Machine-learning estimates, not calculations

We ran surrogate HSE06 on Mo_Zr–Be_Zr in monoclinic ZrO2 and found that its binding energy (positive if bound) for (Be_Zr–Mo_Zr)⁻ formed from Be_Zr²⁻ + Mo_Zr⁺ is 0.7 eV.

When W_Ga–Fe_Ga in monoclinic Ga2O3 is calculated with surrogate HSE06, the binding energy (positive if bound) for (Fe_Ga–W_Ga)⁰ formed from Fe_Ga⁰ + W_Ga⁰ is 0.25 eV.

We ran ML-predicted HSE06 on Li_i–Y_Hf in monoclinic HfO2 in P21/c and found that its binding energy (positive if bound) for neutral defects is 5.28 eV.

We ran ML-estimated HSE06 on Ga_N–Cd_B in c-BN and found that its binding energy (positive if bound) for neutral defects is 2.85 eV.

When F_O–C_La in hexagonal La2O3 in P-3m1 is calculated with surrogate HSE06, the binding energy (positive if bound) for (C_La–F_O)⁴⁻ formed from C_La⁵⁻ + F_O⁺ is 1.27 eV.

We ran ML-predicted HSE06 on Fe on Hf's site next to La on Zr's site in HfZrO4 in Pc (an ordered alloy) and found that its binding energy (positive if bound) for (Fe_Hf–La_Zr)²⁻ formed from Fe_Hf⁻ + La_Zr⁻ is 0.07 eV.

We ran ML-estimated HSE06 on Zr_Al–Cl_N in wurtzite AlN and found that its binding energy (positive if bound) for (Cl_N–Zr_Al)⁻ formed from Cl_N⁰ + Zr_Al⁻ is 1.28 eV.

We ran ML-HSE06 on B on Si's site next to Pd on Si's site in diamond cubic Si in Fd-3m and found that its binding energy (positive if bound) for (B_Si–Pd_Si)⁺ formed from B_Si⁻ + Pd_Si²⁺ is 0.71 eV.

We ran ML-HSE06 on Ga_i–Y_Ga in wurtzite GaN and found that its binding energy (positive if bound) for Fermi energy at mid-gap is 1 eV.

When P on O's site next to Si on Ti's site in rutile TiO2 in P42/mnm is calculated with estimated HSE06, the binding energy (positive if bound) for (P_O–Si_Ti)⁵⁺ formed from P_O⁵⁺ + Si_Ti⁰ is 1.17 eV.

We ran estimated HSE06 on Na_i–H_i in tungstenite (WS2) in P63/mmc and found that its binding energy (positive if bound) for (H_i–Na_i)⁰ formed from H_i⁻ + Na_i⁺ is 1 eV.

We ran surrogate HSE06 on Be on Si's site next to Pd on C's site in 4H-SiC in P63mc and found that its binding energy (positive if bound) for neutral defects is 4.21 eV.